Approximate values from a learned model for known or invented materials

With ML-HSE06, we obtain for Sr3(PO4)2 in R-3m a high-frequency dielectric constant of 2.88.